Calculated results with some random noise added

approximate HSE06 gives the nearest-neighbour pair of Zn substituting for Ga and the Al-on-Ga substitution in β-Ga2O3 a binding energy (positive if they attract) (Al_Ga(0) + Zn_Ga(-1) → Al_Ga–Zn_Ga(-1)) of 0.11 eV.

approximate HSE06 predicts that the Cl_Te substitutional defect in the first coordination shell of the V_Te defect in zinc-blende CdTe (remark: the host may rearrange around Cl_Te–v_Te(+1)) has a complex binding energy for total charge +1 of 0.13 eV.

approximate HSE06 predicts that a carbon interstitial paired with an extra, interstitial carbon atom in 4H-SiC has a binding energy (positive if they attract) (C_i(0) + C_i(0) → C_i–C_i(0)) of 5.54 eV.

approximate r2SCAN predicts that C substituting O and migrating via a O vacancy carrying total charge 0 in ZnO (wurtzite) has a migration barrier (in all three dimensions) of 1.61 eV.

approximate r2SCAN gives P in interstitial configuration in charge state -1 in GaSb (zinc-blende) (remark: The final single points moved r2SCAN's barrier by +0.25 eV, so it depends on the k-points, or on which electronic state a run finds) a migration barrier (in all three dimensions) of 0.91 eV.

approximate HSE06 gives a complex of C at a site normally held by N and the Mg-on-B substitution at nearest-neighbour separation in bulk hexagonal BN a stabilization energy of the pair in C_N(0) + Mg_B(+1) → C_N–Mg_B(+1) of 0.48 eV.

approximate HSE06 predicts that F on O's site next to La on Hf's site in polar orthorhombic HfO2 has a E(0/-2) − E_VBM of 5.62 eV.

approximate HSE06 predicts that migration of interstitial S in ZrSiO4 (I41/amd) (zircon-type, charge +2) has a hopping barrier for long-range diffusion (along [0 0 1]) of 1.79 eV.

approximate HSE06 predicts that Ge on Al's site next to Zr on Al's site in wurtzite AlN (P63mc) (remark: the host may rearrange around Ge_Al–Zr_Al(-2)) has a complex binding energy, Ge_Al(-1) + Zr_Al(-1) → Ge_Al–Zr_Al(-2) of 1.63 eV.

approximate r2SCAN gives interstitial vanadium diffusion in orthorhombic N2OSi2 (#36) (doubly positive, unpaired electrons: 3) a migration barrier height along [0 0 1] of 1.41 eV.

approximate HSE06 predicts that Si on Hf's site next to Ti on Hf's site in hafnon (HfSiO4) (remark: the host may rearrange around Si_Hf–Ti_Hf(+2)) has a location of ε(+2/+1) above the valence band edge of 0.55 eV.

approximate HSE06 gives a single P atom replacing Ge paired with P occupying one Ge site at nearest-neighbour distance in alpha-Ge a binding energy (attraction positive) for P_Ge(+1) + P_Ge(+1) → P_Ge–P_Ge(+2) of -0.93 eV.

approximate HSE06 predicts that the N-on-O substitution with B at a site normally held by Si as its nearest neighbour in α-quartz SiO2 (remark: B_Si–N_O(+3) may not be converged; the host may rearrange around B_Si–N_O(+3)) has a fixed-charge binding energy for B_Si(+1) + N_O(+1) + h⁺ → B_Si–N_O(+3) of 3 eV.

approximate HSE06 predicts that a single C atom replacing O paired with one Ti atom in place of a host Al atom at nearest-neighbour distance in alpha-Al2O3 (R-3c) has a ε(+3/+1) referenced to the valence band edge of 2.26 eV.

approximate HSE06 predicts that F at an O site paired with Li at a Mg site in rock-salt MgO has a neutral complex dissociation energy of 6.95 eV.

approximate HSE06 gives strontium in place of one zirconium atom beside carbon replacing an oxygen atom in monoclinic ZrO2 (P21/c) a binding energy (attraction positive) for C_O(+2) + Sr_Zr(-2) → C_O–Sr_Zr(0) of 1.43 eV.

approximate HSE06 gives B on the Si site paired with a F atom at an interstitial site in diamond cubic Si a charge-conserving binding energy for B_Si(-1) + F_i(+1) → B_Si–F_i(0) of 0.66 eV.

approximate HSE06 gives S interstitial in the 0 charge state in GaP (zinc-blende) a long-range migration barrier (in all three dimensions) of 0.62 eV.

approximate r2SCAN predicts that the 0 state of He atom at an interstitial site in Y2O3 (bixbyite) has a migration barrier (in all three dimensions) of 0.89 eV.

approximate HSE06 gives sulfur in place of one arsenic atom beside an In_Ga substitution in zinc-blende GaAs a binding energy, neutral complex from neutral partners of 0.13 eV.

approximate HSE06 gives the Mn_Ga substitutional defect directly beside the C-on-Ga substitution in alpha-GaN an energy gain upon C_Ga(+1) + Mn_Ga(+1) → C_Ga–Mn_Ga(+2) of -0.03 eV.

approximate HSE06 gives interstitial Cl in charge state +1 in BAs (F-43m) (zinc-blende) a migration enthalpy (in all three dimensions) of 1.77 eV.

approximate HSE06 predicts that the W_Hf-V_Zr pair in HfZrO4 (Pc) (an ordered alloy) (remark: the host may rearrange around W_Hf–v_Zr(+1); the host may rearrange around v_Zr(-1); v_Zr can rearrange into a lower defect; a level of W_Hf–v_Zr may be missing) has an energy released by the reaction W_Hf(+2) + v_Zr(-1) → W_Hf–v_Zr(+1) of 1.37 eV.

approximate HSE06 gives the nearest-neighbour configuration of the Ti-on-In substitution and the N_O substitutional defect in bixbyite In2O3 a binding energy (positive if they attract) (N_O(+1) + Ti_In(+1) → N_O–Ti_In(+2)) of 1 eV.

approximate HSE06 predicts that the 1NN complex of a vacancy on the O sublattice with a vacancy on the O sublattice in cubic Sc2O3 has a charge-conserving binding energy for v_O(+1) + v_O(+2) → v_O–v_O(+3) of -0.39 eV.

approximate HSE06 predicts that silicon in place of one indium atom next to the phosphorus vacancy in zinc-blende InP has a fixed-charge binding energy (q = +3) of -0.4 eV.

approximate HSE06 gives a Ca vacancy paired with interstitial F in cubic CaF2 (remark: the host may rearrange around v_Ca–F_i(+1)) a thermodynamic charge transition level (+1/0) from the valence band of 0.24 eV.

approximate HSE06 predicts that the O-on-S substitution in the first coordination shell of a vacancy left by a missing W atom in bulk 2H-WS2 has a transition level above valence band (0/-1) of 0.22 eV.

approximate HSE06 predicts that the C_S-Re_Mo complex in 2H-MoS2 has a position of the 0/-1 level above the VBM of -0.03 eV.

approximate r2SCAN predicts that migration of interstitial F in W (Im-3m) (bcc) has a diffusion barrier (in all three dimensions) of 0.51 eV.

approximate HSE06 predicts that a nearest-neighbor pair of an O vacancy and an In_Sn substitution in rutile SnO2 (remark: at or just beyond a band edge in HSE06) has a transition level for +1/-1 relative to the VBM of 2.82 eV.

approximate HSE06 gives interstitial Ta diffusion in GeO2 (P42/mnm) (rutile, charge +5) (remark: r2SCAN's barrier changed by -0.85 eV from the smaller supercell to the larger, so it may not be converged in the cell's size; In r2SCAN a form with the displaced host atom further from the guest, or the host further rearranged, lies up to 0.8 eV below the lowest compact form) an activation energy for migration (in all three dimensions) of 2.3 eV.